Properties predicted by machine learning for possibly hypothetical materials

Within ML-r2SCAN+rVV10, Y7Ti3Mo7O29 [I4/mmm] is found to have an atomic volume of 11.8 Å3/atom.